Estimates, from a fitted model

# ML-estimated elastic constant C44 [GPa]; ML-estimated Young's modulus [GPa]; ML-estimated total thermal conductivity [W/(m K)]
Ca5Nb3O12F, 48.1 130 1.8
LuFe2B2C, 72 227 15
FeAl2O3.6S0.4, 91 185 5.1
Sr3Sb4CdO14, 75 182 2.0
Al0.95Si0.05NiYb, 49.3 104 18
CuAg4 intermetallic, 54 93 350
CeHf6, 45.0 115 13
BaNaSb2NO9, 26.1 68 1.3
O9PbSr6Zr, 54 132 1.2
Na0.99Ag0.01I (sodium silver iodide), 7.1 20.8 1.5
Y0.22Zr0.78Fe2, 68 169 12
HfTi2 intermetallic, 43.8 116 18
ScSi2Mo2, 110 272 13
Cu3O (copper oxide), 32.1 95 2.6
Ti1.02Co0.98, 70 146 40
Cu2.8992Ni0.05Al0.9088Be0.142 intermetallic, 77 139 72
As0.5N0.5, 35.6 107 19
InHgBr4, 7.0 16.8 0.46
Fe2.925Ca0.081Mg0.069Al1.9Si2.85Ge0.15O12, 93 234 4.1
FCd2, 14.9 51 38
LiCdF3 (lithium cadmium fluoride), 25.6 75 2.6
CaFe6Ge3O13, 50.0 135 3.0
PbMg0.7Nb0.3O3 (lead magnesium niobium oxide), 63 147 1.7
Ca3Nb2Rh6 intermetallic, 45.5 135 22
La0.25Zr0.75C0.96 (lanthanum zirconium carbide), 114 286 15
La0.11Gd0.89 intermetallic, 22.0 52 6.4
LuBr3O9 [R-3], 17.7 44.5 1.7
EuMn2, 31.7 74 2.8
ZnNi3I3F5, 8.3 41.3 2.2
Pb0.3Sn0.7 intermetallic [Fm-3m], 17.6 39.3 29
Ca(BrO3)2, 18.6 44.0 2.0
Ce7AlNi4Ge12 (cerium aluminum nickel germanide), 52 127 2.5